# Machine-learning estimates for real and hypothetical materials (not simulated directly)

compound & symmetry & theory & remark & result \\
\hline
In$_{0.3125}$Al$_{0.625}$Ga$_{0.0625}$P/Al$_{0.0625}$In$_{0.9375}$P heterojunction on Al$_{0.875}$Ga$_{0.125}$As(001) & - & ML-HSE06+SOC & this method failed a lab check & conduction band discontinuity ΔE$_{c}$ (positive if higher in the second layer) -0.12 eV \\
(101) BaSrGe$_{2}$As$_{4}$ surface & P2$_{1}$ & ML-r²SCAN+rVV10 & - & E$_{surf}$ 0.66 J/m2 \\
crystalline W3Al on amorphous Al2O3 with 7 O/nm² between them & - & ML-DFT (r2SCAN) & a learned potential made the glass & unrelaxed W$_{sep}$ 1.85 J/m2 \\
amorphous Sn59In33Sc8 oxide & - & ML-r²SCAN+rVV10 & a learned potential made the glass & material density 6.51 g cm⁻³ \\